Please note that all values here are machine-learned estimates of the indicated method's results, not actual calculations or measurements. Some random noise has been added.

Our surrogate HSE06 hybrid DFT estimate of the pair binding energy for neutral pair from neutral constituents (energy cost of separating the pair) for a tungsten–strontium defect pair (W_Si–Sr_Ge) in zincblende GeSi (an ordered alloy) is 2.7 eV.
System: substitutional sulfur complexed with substitutional bromine (SGe–BrGe) in α-Ge; functional: surrogate HSE06 hybrid DFT; binding energy (positive if they attract) (between neutral defects): 2.5 eV.
For the complex formed when interstitial iron joins the vacancy-dopant cluster Mg4V in elemental silicon (Si), the interstitial detachment energy (cost of moving the added interstitial far from the cluster, all species neutral) expected from surrogate HSE06 hybrid DFT is 2.3 eV.
We consider a cluster of two Zn and two As substituted next to a vacancy in Ge, for which the surrogate HSE06 hybrid DFT overall cluster binding energy (all species neutral, positive when more stable than the fully separated parts) is 5.19 eV.
For vanadium on a lattice site complexed with cadmium on a lattice site in diamond-cubic Ge (Fd-3m), surrogate HSE06 hybrid DFT gives the association energy (positive if bound) for neutral pair from neutral constituents as 0.62 eV.
We consider substitutional niobium paired with substitutional cadmium in Si, for which the surrogate HSE06 hybrid DFT E_bind (neutral defects, positive means attraction) is 1.4 eV.
With the surrogate HSE06 hybrid DFT functional, the binding energy (neutral pair from neutral constituents, positive if bound) for a manganese substitutional complexed with interstitial tungsten in silicon-I works out to 2.49 eV.
The table lists the surrogate HSE06 hybrid DFT binding energy (positive if they attract) (between neutral defects) for the Mg(Ge)-Co(Ge) complex in zinc-blende SiGe (F-43m, an ordered alloy) as about 0.8 eV.
For a B-on-Ge substitution next to a Ga-on-Si substitution in zinc-blende Si$_{0.5}$Ge$_{0.5}$ (ordered mixed crystal), we find the surrogate HSE06 hybrid DFT binding energy (positive if they attract) (between neutral defects) to be 0.1 eV.
At the surrogate HSE06 hybrid DFT level, the neutral-interstitial binding energy for the BeV cluster in diamond-cubic Ge (Fd-3m) after capturing the carbon interstitial is 4.8 eV.
Evaluating the interstitial trapping energy for diamond-cubic Ge (Fd-3m) containing an interstitial silver atom attached to the Zn2V cluster (remark: all defects neutral) with surrogate HSE06 hybrid DFT gives 3.5 eV.
If you need the complex binding energy (neutral defects, > 0 is attractive) for a complex of a substitutional Cl dopant and a substitutional In dopant (Cl_Si–In_Si) in Si, surrogate HSE06 hybrid DFT gives about 2.3 eV.
For a substitutional boron dopant adjacent to a substitutional carbon dopant in Ge, the binding energy (> 0 is attractive) for neutral pair from neutral constituents expected from surrogate HSE06 hybrid DFT is -0.32 eV.
For reference, the surrogate HSE06 hybrid DFT trap binding energy (last interstitial only, all species neutral, positive if trapped) for diamond-cubic Ge (Fd-3m) containing one ruthenium atom in an interstitial position attached to a vacancy whose nearest neighbours include three C is 3.8 eV.
With exchange and correlation described by surrogate HSE06 hybrid DFT, the binding energy of the complex for neutral defects (> 0 is attractive) for a Hf_Si-Pd_Si pair in zinc blende Si0.5Ge0.5 (alloy with ordered site occupancy) is about 1.2 eV.
